According to ML-DFT (r2SCAN), MnNi2N [Fm-3m] has a μ_0M_s of 1.170 T.
According to ML-DFT (r2SCAN), MgFe2Zn [Cmcm] has a μ_0M_s of 0.980 T.
According to ML-r2SCAN+U, double perovskite Sr2NiUO6 has a μ_0M_s of 0.029 T.
According to ML-DFT (r2SCAN), Nb5Mo4Ru [P4/mmm] has a μ_0M_s of 0.031 T.
According to ML-DFT (r2SCAN), Ni2As4O9 [Cc] has a μ_0M_s of 0.003 T.
According to ML-DFT (r2SCAN), Mn2ZnAl [P4/mmm] has a μ_0M_s of 0.204 T.
According to ML-DFT (r2SCAN), HfMn2Zn11CoSb2 [C2/m] has a μ_0M_s of 0.006 T.
According to ML-DFT (r2SCAN), Hf7Zn8In4Ru [P4/mmm] has a μ_0M_s of 0.017 T.
According to ML-DFT (r2SCAN), NiTh5N4 [R3m] has a μ_0M_s of 0.021 T.
At the ML-r2SCAN+U+rVV10 level, Ni7GeO16 [P-3m1] shows a μ_0M_s of 0.014 T.
According to ML-DFT (r2SCAN), LaFe3CuC [P6/mmm] has a μ_0M_s of 0.004 T.
According to ML-DFT (r2SCAN), Re2ZnNi12Pt8Si6 [Fm-3m] has a μ_0M_s of 0.048 T.